Estimated by a model fitted to DFT

Crystal & Functional & Remark & Result \\
\hline
Pmn21 WTe2(001) on P21/m Ir4Si5(10-1) & estimated r²SCAN+rVV10 & - & work of interfacial separation 1.06 J m-2 \\
Fm-3m ScAs(100) on Cmc21 Bi2SiO5(100) & estimated r²SCAN+rVV10 & this method failed a lab check: work of separation & work of interfacial separation 1.73 J m-2 \\
F-43m LiZnP(110) on F-43m BeS(110) & estimated r²SCAN+rVV10 & - & work of interfacial separation 0.32 J m-2 \\
Hf(0001) on LaAlO3(10−14) (rhombohedral perovskite structure) & estimated r²SCAN+rVV10 & this method failed a lab check: a work of adhesion's change between two substrates & work of separation (WoS) 2.4 J m-2 \\
cubic ZnSe(110)/cubic Rb₂PbCl₆(110) & estimated r²SCAN+rVV10 & - & work of interfacial separation 0.2 J m-2 \\
Fe2P-type Pd₂Si(0001)/tetragonal TiAl₃(112) & estimated r²SCAN+rVV10 & - & work of interfacial separation 3.1 J m-2 \\
face-centered cubic Th(111)/hexagonal Mo₂GaC(0001) & estimated r²SCAN+rVV10 & - & work of interfacial separation 3.99 J m-2 \\
Fm-3m Ba2MgWO6(100) on P-4m2 InGaP2(001) [zincblende (100)] & estimated r²SCAN+rVV10 & - & work of interfacial separation 1.54 J m-2 \\
full-Heusler Co₂FeSi(100)/rutile-type IrO₂(101) & estimated r²SCAN+rVV10 & - & work of interfacial separation 4.55 J m-2 \\
cubic CaTe(100)/pyroxene-type BiGaO₃(100) & estimated r²SCAN+rVV10 & - & work of interfacial separation 0.82 J m-2 \\
NaCl-type TbAs(100)/trigonal TiS₂(0001) & estimated r²SCAN+rVV10 & this method failed a lab check: work of separation & work of interfacial separation 0.83 J m-2 \\
Fm-3m GdSb(100) on Cmcm ScSi(010) & estimated r²SCAN+rVV10 & - & work of interfacial separation 1.51 J m-2 \\
hexagonal AuSn(0001)/Mn5Si3-type Y₅Si₃(0001) & estimated r²SCAN+rVV10 & - & work of interfacial separation 3.3 J m-2 \\
hexagonal K₃P(10-10)/hexagonal Al₅C₃N(0001) & estimated r²SCAN+rVV10 & - & work of interfacial separation 0.35 J m-2 \\
Pnnm CuSe2(101) on Pm-3m PdCu3(111) & estimated r²SCAN+rVV10 & - & work of interfacial separation 1.75 J m-2 \\
film of Hf(0001) on YB₆(111) (calcium hexaboride type) & estimated r²SCAN+rVV10 & this method has passed no lab check, and failed one on pairs that react & work of separation (WoS) 3.47 J m-2 \\
orthorhombic Hf₃AlN(001)/inverse perovskite Ti₃AlN(100) & estimated r²SCAN+rVV10 & - & work of interfacial separation 3.5 J m-2 \\
tetragonal Sn(100)/tetragonal CdAs₂(110) & estimated r²SCAN+rVV10 & this method failed a lab check: work of separation & work of interfacial separation 0.81 J m-2 \\
hexagonal ZnO(10-10)/cubic RbCl(100) & estimated r²SCAN+rVV10 & - & work of interfacial separation 0.45 J m-2 \\
monoclinic CoGe(110)/cubic LuPd(110) & estimated r²SCAN+rVV10 & - & work of interfacial separation 2.91 J m-2 \\
cubic HfRu(110)/hexagonal Zr₅Ge₃(10-10) & estimated r²SCAN+rVV10 & - & work of interfacial separation 4.09 J m-2 \\
CdI2-type PdTe₂(0001)/cubic Fe₃O₄(111) & estimated r²SCAN+rVV10 & - & work of interfacial separation 1.68 J m-2 \\
hexagonal V₂AlC(0001)/anti-ThCr2Si2-type Gd₂BiO₂(101) & estimated r²SCAN+rVV10 & - & work of interfacial separation 2.7 J m-2 \\
monoclinic ZrSe₃(001)/rhombohedral LiCoO₂(10-14) & estimated r²SCAN+rVV10 & - & work of interfacial separation 0.63 J m-2 \\
3C-Ag(110)/cubic Co₂MnGa(110) & estimated r²SCAN+rVV10 & - & work of interfacial separation 2.63 J m-2 \\
ε-Cu₁₅Si₄(110)/cubic Ir(110) & estimated r²SCAN+rVV10 & - & work of interfacial separation 4.69 J m-2 \\
α-Co₂Si(100)/cubic antiperovskite Na₃OCl(100) & estimated r²SCAN+rVV10 & this method failed a lab check: work of separation & work of interfacial separation 2.14 J m-2 \\
cubic Co₂MnSi(110)/hexagonal Nb₄AlC₃(0001) & estimated r²SCAN+rVV10 & - & work of interfacial separation 4.54 J m-2 \\
P4/mmm NbRu(101) on Fm-3m YH2(110) & estimated r²SCAN+rVV10 & - & work of interfacial separation 2.32 J m-2 \\
film of CuPd(110) on Ni₂Si(210) (Co2Si type) & estimated r²SCAN+rVV10 & this method has passed no lab check, and failed one on pairs that react & work of separation (WoS) 3.8 J m-2 \\
Pm-3m LaCd(111) on Fd-3m NdMg2(111) & estimated r²SCAN+rVV10 & - & work of interfacial separation 1.79 J m-2 \\
I4/mcm Mo2B(211) on P-3m1 PdTe2(0001) & estimated r²SCAN+rVV10 & - & work of interfacial separation 2.17 J m-2 \\